Estimates for ideal, clean interfaces

compound, functional, remark, result
Ac(111) [Fm-3m] on a NiSi(001) [Pnma] substrate, ML-predicted r2SCAN+rVV10, -, ideal work of separation (W_sep) 2.79 J m-2
I4/mmm NbPd3(001) on P-4m2 HgCdTe2(100) [zincblende (110)], ML-predicted r2SCAN+rVV10, this method failed a lab check: work of separation, ideal work of separation (W_sep) 2.14 J m-2
Fe3Al2Si4(010) [Cmcm] on a NbPd3(101) [I4/mmm] substrate, ML-predicted r2SCAN+rVV10, -, ideal work of separation (W_sep) 4.44 J m-2
Hf(0001) [P6_3/mmc] on a KNdS2(10-14) [R-3m] substrate, ML-predicted r2SCAN+rVV10, this method failed a lab check: work of separation, ideal work of separation (W_sep) 1.4 J m-2
ZrS2(0001) [P-3m1] on an AlGaN2(100) [Pmc2_1] [wurtzite (11-20)] substrate, ML-predicted r2SCAN+rVV10, -, ideal work of separation (W_sep) 0.43 J m-2
Pm-3m NdZn(100) on Ibam Ti6Ge5(010), ML-predicted r2SCAN+rVV10, -, ideal work of separation (W_sep) 2.67 J m-2
BaAg2(112) [Imma] on a HoMg(110) [Pm-3m] substrate, ML-predicted r2SCAN+rVV10, -, ideal work of separation (W_sep) 1.6 J m-2
PtTe(0001) [R-3m] on an Al(111) [Fm-3m] substrate, ML-predicted r2SCAN+rVV10, -, ideal work of separation (W_sep) 0.83 J m-2
Pt2Si(101) [I4/mmm] on a LaNbO4(010) [C2/c] substrate, ML-predicted r2SCAN+rVV10, this method failed a lab check: work of separation, ideal work of separation (W_sep) 0.62 J m-2
Ti(10-10) [P6_3/mmc] on a Ta4AlC3(0001) [P6_3/mmc] substrate, ML-predicted r2SCAN+rVV10, -, ideal work of separation (W_sep) 4.55 J m-2
ThNi2(0001) [P6/mmm] on a CsPbF3(100) [Pm-3m] substrate, ML-predicted r2SCAN+rVV10, this method failed a lab check: work of separation, ideal work of separation (W_sep) 1.88 J m-2
BaS3(001) [P-42_1m] on a RbCaF3(100) [Pm-3m] substrate, ML-predicted r2SCAN+rVV10, -, ideal work of separation (W_sep) 0.35 J m-2
Ni(111) [Fm-3m] on a TiSi2(010) [Fddd] substrate, ML-predicted r2SCAN+rVV10, -, ideal work of separation (W_sep) 3.92 J m-2
Cd(0001) on Ta-ended Ta2B(001) (CuAl2 type), ML-predicted r2SCAN+rVV10, "this method has passed no lab check, and failed one on pairs that react", separation work 2.6 J m-2
Ta(110) [Im-3m] on a Pm(0001) [P6_3/mmc] substrate, ML-predicted r2SCAN+rVV10, -, ideal work of separation (W_sep) 3.04 J m-2
C2/c Pd5B2(100) on P6/mmm ZrB2(11-20), ML-predicted r2SCAN+rVV10, -, ideal work of separation (W_sep) 3.58 J m-2